# Properties predicted by machine learning

ML-r2SCAN run on CsUO2(SeO3)Br (P21/c) finished: elastic constant C13 = 9 GPa
ML-r2SCAN run on LaTiPt2Ge4 (P4mm) finished: elastic constant C13 = 90 GPa
ML-r2SCAN run on LaLu2SiAgTe7 (P-3m1) finished: elastic constant C13 = 22 GPa
ML-r2SCAN+rVV10 run on InGa2Cl7 (Pna21) finished: elastic constant C13 = 8 GPa
ML-r2SCAN+rVV10 run on BaCa2MnCd2S6 (P-1) finished: elastic constant C13 = 35 GPa
ML-r2SCAN+rVV10 run on W3MoS8 (P-6m2) finished: elastic constant C13 = 11 GPa
ML-r2SCAN+U run on SbH8WN4O6 (P3221) finished: elastic constant C13 = 20 GPa
ML-r2SCAN run on Zr2PdSn3 (C2/m) finished: elastic constant C13 = 73 GPa
ML-r2SCAN+rVV10 run on GaGeAs2 (Cm) finished: elastic constant C13 = 22 GPa
ML-r2SCAN run on Zn3(AlO3)(VO4) (Cm) finished: elastic constant C13 = 95 GPa
ML-r2SCAN+rVV10 run on C7H6N4ZnS2 (P21/c) finished: elastic constant C13 = 11 GPa
ML-r2SCAN run on SrAu2Zn (P4/mmm) finished: elastic constant C13 = 46 GPa
ML-r2SCAN+U run on Mg4MoO5 (I4/m) finished: elastic constant C13 = 93 GPa
ML-r2SCAN+U run on BaIr2F9 (P321) finished: elastic constant C13 = 31 GPa
ML-r2SCAN run on GdYMg8AlSn4 (P3m1) finished: elastic constant C13 = 28 GPa
ML-r2SCAN run on ZrTaRh2Ge4 (P4mm) finished: elastic constant C13 = 120 GPa
ML-r2SCAN run on Y8Hf3Ga9Rh4 (Cm) finished: elastic constant C13 = 59 GPa
ML-r2SCAN run on C12H6Li2O4 (P21/c) finished: elastic constant C13 = 21 GPa
ML-r2SCAN run on BiHf8Zr7O32 (Cm) finished: elastic constant C13 = 141 GPa
ML-r2SCAN run on Sr3CuScO6 (C2/c) finished: elastic constant C13 = 67 GPa
ML-r2SCAN run on Rh4SnSb3 (Pm) finished: elastic constant C13 = 115 GPa
ML-r2SCAN run on HfSnF6 (C2/m) finished: elastic constant C13 = 18 GPa
ML-r2SCAN run on TcCoB (Fmmm) finished: elastic constant C13 = 207 GPa
ML-r2SCAN run on Rb3Gd(SbO3)6 (P-1) finished: elastic constant C13 = 37 GPa
ML-r2SCAN run on In8B4N (R-3m) finished: elastic constant C13 = 30 GPa
ML-r2SCAN run on Ca5La5Mg8Ga2 (P-31m) finished: elastic constant C13 = 12 GPa
ML-r2SCAN run on La8Rh5Mg (I-4) finished: elastic constant C13 = 39 GPa
ML-r2SCAN run on SrVAsO6 (P-31c) finished: elastic constant C13 = 58 GPa
ML-r2SCAN run on BaCaAs3O (C2) finished: elastic constant C13 = 25 GPa
ML-r2SCAN run on LiSr3NbO6 (R-3c) finished: elastic constant C13 = 55 GPa
ML-r2SCAN+U and HSE06 run on Sr4Ca2Mo9O24 (C2/c) finished: elastic constant C13 = 106 GPa
ML-r2SCAN run on Ti2HfTaN4 (P2/m) finished: elastic constant C13 = 197 GPa